Estimates, from a fitted model

For each compound: ML-estimated band gap [eV]; ML-estimated characteristic Debye temperature [kelvin]
InGaNaSe3.1O0.4 = 2.47 190
KSiAsO5 = 5.39 490
Zn3Cu6As4S12 = 1.95 310
La8As2S15 = 2.39 280
Sb2B0.09O2.91 = 3.13 260
MgLi6O4 = 6.78 860
Na2.05Mg0.588Cd0.392Sn0.99Se4 (I-42m) = 2.17 190
PtH12C4Se2Cl4 (P21/c) = 2.78 190
CaNb2O11P2 = 3.51 510
Y0.37Al0.63N = 4.07 610
Si4As3 (R-3m) = 1.17 380
Os0.62Ru0.38AsS = 1.17 440
Ag4Ni4NbBr3O7 = 2.14 250
Li2FeO6P = 2.01 570
CaW0.82Mo0.18O4 = 4.41 350
SnGe2.7Si0.3Te4 = 0.57 190